Compound  Space group  Case  Method  Remark  Result
AlCd2AgSe4  I-42m  missing Ag atom (VAg)  ML-HSE06  further charges may be stable  transition level above valence band (0/-1) 0.12 eV
SrTi2O5  P-4  Sr vacancy, in the growth that favours it most  ML-r2SCAN with HSE06 band edges  further charges may be stable  formation energy with Fermi level in mid gap 1.83 eV
MoPt2Si3/BAs(001) stack  -  -  ML-r2SCAN with HSE06 band edges  this method failed a lab check  electron barrier 1.38 eV
IrZr  Pm-3m  -  ML-r2SCAN  -  phonon-limited resistivity at 300 K 32.0 μΩ cm
a-Nb0.8Hf0.2O1.75N0.44 on top of 4H-SiC  -  -  ML-r2SCAN with hybrid band edges  a learned potential made the glass; this method failed a lab check  electron barrier -0.60 eV
Ga7ScSb8  P4122  interstitial Mg  an ML model of the study of a defect (r2SCAN+rVV10, against HSE06's band edges)  further charges may be stable  defect's formation energy in mid-gap, under the growth that favours it 1.23 eV
BiInO3  Pnma  (100) surface, from the bulk band edges  ML-HSE06  -  ionization energy 6.58 eV
monolayer ZrSe2 on AuIn2(111)  -  -  ML-r2SCAN+rVV10  -  unrelaxed work of separation 0.57 J/m²